# Estimates from a network trained on simulations for known or invented materials

[ML-HSE06] BaTi₂O₅ (BT2) (Pmmn): formation energy = -3.26 eV atom⁻¹